Estimates, from a fitted model

Columns: ML-estimated volume per atom [Å³]; ML-estimated Young's modulus [GPa]; ML-estimated Debye temperature [kelvin]
BiCu0.88Mn6.12O12 is 10.66 152 460
Sr4Mg3Ti8Ge4O31 is 12.13 150 500
NdTe2H2C is 20.4 40.4 200
Cs2O12Sr is 19.37 20.3 180
NiH2MoO5 is 10.79 77 390
Ba14Al4Cu2N7 is 29.4 40.6 180
K2Na2SiW2O10 is 14.72 68 340
Sm0.2Pr0.3Ca0.02Sr0.48MnO3 is 11.44 206 500
BiErAs2O8 is 13.33 128 370
Lu6Ga9Ir2Ru5 is 17.37 150 260
Rb3Ge2P5Se18 is 28.7 22.5 160
Sr2ZrSe2S2 is 26.7 72 260
SbSrSeF is 24.2 55 220
SrMg2FeF8 is 12.71 89 450
NaPH3Ba2B3O4 is 14.07 60 340
Sr2GeSe2Te2 is 30.9 40.6 190